Surrogate-model predictions

hafnium nitride (100) [Fm-3m] covered by tantalum nitride (11-20) [P-62m]; ML-r2SCAN+rVV10; work of separation: 2.9 J/m²
silica(100) [I-42d] covered by Ta3Al2C(110) [P4132]; ML-r2SCAN+rVV10 (remark: this method failed a lab check: work of separation); work of separation: 2.7 J/m²
Pm-3m KMgH3(110) on Fd-3m MgAl2O4(110); ML-r2SCAN+rVV10; work of separation: 1.9 J/m²
I222 Ag2BaSnSe4(010) on Immm Sr2PdO3(001); ML-r2SCAN+rVV10; work of separation: 0.4 J/m²